Surrogate-model predictions for possibly hypothetical materials:

ML-HSE06+D3 predicts that NaYb(TeO₃)₂ [R3, No. 146] has an estimated VBM–CBM gap of 3.82 eV.
ML-HSE06 gives C12H22N6O10 [P-1] an estimated VBM–CBM gap of 5.02 eV.
ML-HSE06 gives Ti₃Ni₂Pd₂As₄ [Pm, No. 6] an estimated VBM–CBM gap of 0.00 eV.
ML-G0W0 with spin-orbit coupling gives C₁₃H₁₀ClNO [P1̄, No. 2] an estimated VBM–CBM gap of 4.61 eV.
ML-HSE06 predicts that RbV₃F₉ [P6/mmm, No. 191] has an estimated VBM–CBM gap of 0.00 eV.
ML-HSE06 predicts that NaN [Immm, No. 71] has an estimated VBM–CBM gap of 0.27 eV.
ML-HSE06+D3 predicts that BiScSe [Pnma, No. 62] has an estimated VBM–CBM gap of 0.00 eV.
ML-DD-RSH-CAM with spin-orbit coupling predicts that CaMoN3 [P21/c] has an estimated VBM–CBM gap of 1.77 eV.
ML-HSE06 gives Ba₂Zn₃Pd₇O₁₄ [C2/m, No. 12] an estimated VBM–CBM gap of 0.52 eV.
ML-HSE06 predicts that Cd₁₇Ge₂Te₁₇ [Pmm2, No. 25] has an estimated VBM–CBM gap of 0.88 eV.
ML-HSE06 predicts that Ce₅CuMo₈O₃₂ [C2, No. 5] has an estimated VBM–CBM gap of 1.90 eV.
ML-HSE06 gives NaAlC₄ [P4/nmm, No. 129] an estimated VBM–CBM gap of 1.27 eV.
ML-HSE06 gives RbLiRuF₆ [P312, No. 149] an estimated VBM–CBM gap of 2.49 eV.
ML-HSE06 predicts that Zn₁₁Ag₃Ge₄Si₂As₁₀ [Cmm2, No. 35] has an estimated VBM–CBM gap of 0.00 eV.
ML-HSE06 predicts that PdVSe₄ [Cm, No. 8] has an estimated VBM–CBM gap of 0.00 eV.
ML-HSE06 predicts that Tl2LaAcS4 [P2/m] has an estimated VBM–CBM gap of 2.55 eV.
ML-HSE06 gives Fr₃CsK₄Po₄ [P1̄, No. 2] an estimated VBM–CBM gap of 1.96 eV.
ML-HSE06 gives CrV₂O₇ [I4̄m2, No. 119] an estimated VBM–CBM gap of 1.08 eV.
ML-HSE06 gives AgCuCdSnO₄ [I4̄, No. 82] an estimated VBM–CBM gap of 0.23 eV.
ML-DD-r2SCANH with spin-orbit coupling predicts that NaPa(AsO₄)₂ [I4̄m2, No. 119] has an estimated VBM–CBM gap of 6.17 eV.
ML-HSE06 gives CsSmP4O12 [P21/c] (remark: 4f levels left out) an estimated VBM–CBM gap of 7.54 eV.
ML-HSE06 predicts that Ra₂CdWO₆ [C2/m, No. 12] has an estimated VBM–CBM gap of 4.57 eV.
ML-HSE06 predicts that Cu₃MnO₄ [F4̄3m, No. 216] has an estimated VBM–CBM gap of 1.12 eV.
ML-HSE06 gives LuTa₄MoC₂N₄ [P3̄m1, No. 164] an estimated VBM–CBM gap of 0.00 eV.